{"compound": "Al2GeSe", "space_group": "I-42d", "system": "Ga on Al's site, in the growth that favours it most", "method": "ML-r²SCAN with HSE06 band edges", "remark": "further charges may be stable", "formation energy with the Fermi level at midgap [eV]": 0.35}
{"compound": "Pd2Si(10-10) contact to CaS(100)", "method": "ML-r²SCAN+rVV10 with HSE06 band edges", "remark": "this method failed a lab check", "electron injection barrier [eV]": 1.13}
{"compound": "triclinic O40Pd7Se16Zn", "space_group": "P-1, No. 2", "method": "ML-HSE06+D3", "estimated E_g [eV]": 2.97}
{"compound": "tetragonal Ga3Li2Mg(111) surface", "space_group": "P4mm, No. 99", "method": "ML-r2SCAN", "surface energy [J m⁻²]": 0.68}
{"compound": "Ti4P3 on AlSb(001)", "method": "ML-r2SCAN", "γ_int [J m⁻²]": 1.15}
{"compound": "CaY2Mn2", "space_group": "Cmcm", "method": "ML-r2SCAN", "ħω_p [eV]": 1.86}
{"compound": "hexagonal CaMgPd", "space_group": "P-62m, No. 189", "method": "ML-r²SCAN+rVV10", "shear elastic modulus [GPa]": 24.1}
{"compound": "MgHg3Se4", "space_group": "Pm-3m", "method": "ML-r²SCAN+rVV10", "estimated E_g [eV]": 0.00}
{"compound": "Sr on InP(001)", "method": "ML-r2SCAN", "γ_int [J m⁻²]": -2.65}
{"compound": "monoclinic CdNO5Rb3", "space_group": "C2/c, No. 15", "method": "ML-r²SCANh", "estimated E_g [eV]": 2.31}
{"compound": "PbS(110)/ThCl4(101) heterojunction", "method": "ML-r²SCAN+rVV10 with HSE06 band edges", "ΔE_v (PbS relative to ThCl4) [eV]": 3.20}
{"compound": "Si1−xGex (x = 0.5625)/In0.3125Ga0.6875As0.125P0.875 heterostructure grown on GaAs(110)", "method": "ML-HSE06+SOC", "remark": "this method failed a lab check", "ΔE_v (Si0.4375Ge0.5625 relative to In0.3125Ga0.6875As0.125P0.875) [eV]": 0.61}
{"compound": "Re2B3", "space_group": "C2", "system": "neutral B vacancy, B-rich", "method": "ML-r2SCAN", "ΔE_f [eV]": 1.26}
{"compound": "Ni3Sn4(100) on Ru(0001), fit 2", "method": "ML-r²SCAN+rVV10", "remark": "this method failed a lab check", "ideal work of separation [J m⁻²]": 3.45}
{"compound": "orthorhombic Al4Co4MoNb3Ru4", "space_group": "Pmmm, No. 47", "method": "ML-r2SCAN", "shear elastic modulus [GPa]": 114}
{"compound": "rhombohedral Fe3NO3(10-10) surface", "space_group": "R-3m, No. 166", "method": "ML-r²SCAN+rVV10", "surface energy [J m⁻²]": 1.54}
{"compound": "orthorhombic N8Nb5", "space_group": "Cmm2, No. 35", "method": "ML-optB86b-vdW", "heat of formation [eV atom⁻¹]": -1.01}
{"compound": "SiMnSn2O6", "space_group": "P21/m", "method": "ML-r²SCAN+U and HSE06", "total (electronic + ionic) dielectric constant": 12.5}
{"compound": "monoclinic C9H11NCu5", "space_group": "P21, No. 4", "method": "ML-r²SCAN+rVV10", "shear elastic modulus [GPa]": 11.3}
{"compound": "CaMnCrO4", "space_group": "Pc", "system": "(001) surface, from the bulk band edges", "method": "ML-HSE06", "ionisation energy [eV]": 5.41}
{"compound": "tetragonal Ba8Ir5Rh", "space_group": "I-4, No. 82", "system": "pair of Ir_Rh and Rh_Ir antisite defects, charge: 0", "method": "ML-r2SCAN", "formation energy of a close antisite pair [eV]": -0.10}
{"compound": "orthorhombic Ir9Nd11Ni4(110) surface", "space_group": "Cmmm, No. 65", "method": "an ML model of the study of adsorption in HSE06+D4 (starting from r²SCAN's structures)", "adsorption energy of nitrogen from HSE06 with the D4 dispersion correction [eV]": -1.34}
{"compound": "ScIF2", "space_group": "C2/m", "method": "ML-r²SCAN+rVV10", "heat of formation [eV atom⁻¹]": -3.29}
{"compound": "tetragonal Cd2O4Ti", "space_group": "I4/mmm, No. 139", "system": "interstitial Ti (Ti_i)", "method": "ML-DD-RSH-CAM", "remark": "further charges may be stable", "trap level E_t − E_v (0/−1) [eV]": 3.95}
{"compound": "hexagonal Ga2LaRu3", "space_group": "P6/mmm, No. 191", "method": "ML-r2SCAN", "incompressibility [GPa]": 156}
{"compound": "β-W(100) on hexagonal CuAlO2(11-20)", "method": "ML-r²SCAN+rVV10", "remark": "this method failed a lab check", "ideal work of separation [J m⁻²]": 2.58}
{"compound": "hexagonal Ge3La", "space_group": "P63/mmc, No. 194", "system": "Ge diffusion via vacancies, path: the easiest", "method": "ML-r²SCAN on a learned potential's paths", "migration barrier E_m [eV]": 0.28}
{"compound": "Ti2AlC(0001) on SnO2(110)", "method": "ML-r²SCAN+rVV10", "remark": "this method failed a lab check", "ideal work of separation [J m⁻²]": 4.55}
{"compound": "Li2Co2Cu4BO18", "space_group": "C2", "method": "ML-r²SCAN+U+rVV10", "shear elastic modulus [GPa]": 48.3}
{"compound": "orthorhombic LaMgPd", "space_group": "Pnma, No. 62", "method": "ML-r²SCAN+rVV10", "incompressibility [GPa]": 64}
{"compound": "Al2O3–Na2O–SiO2–P2O5 glass (51.8 mol% Al2O3, 19.6 mol% Na2O, 21.4 mol% SiO2, 7.1 mol% P2O5)", "method": "ML-r²SCAN+rVV10", "remark": "a learned potential made the glass", "ρ [g cm⁻³]": 2.66}
{"compound": "Ba(110) on Ta2C(01−12) (anti-CdI2 structure)", "method": "ML-r²SCAN+rVV10", "remark": "this method failed a lab check", "ideal work of separation [J m⁻²]": 1.83}